Estimates for ideal, clean interfaces

{"compound": "TmIn3 (100) [Pm-3m]/Co2Al9 (001) [P2_1/c] stack", "method": "ML-r2SCAN+rVV10", "work per unit area to separate the interface into two free surfaces [J/m²]": 2.39}
{"compound": "C2/m Nb6C5(11-1) on R-3m PtCoO2(0001)", "method": "ML-r2SCAN+rVV10", "work per unit area to separate the interface into two free surfaces [J/m²]": 5.29}